Estimates, from a fitted model

Columns: ML-estimated bulk modulus [GPa]; ML-estimated average atomic volume [Å³]
Cs8Zr3Mo2O16 | 44.3 20.4
RuPb3 | 65 24.7
ZnGeO3 | 195 10.09
Mg0.94Sb0.06 | 37.1 23.2
TmFeWO6 | 164 11.71
Cd2Ga2Se5 | 43.5 25.4
Sr2CuAs2O8 | 69 15.08
NaSr4(GaN2)3 (Im-3m) | 94 15.60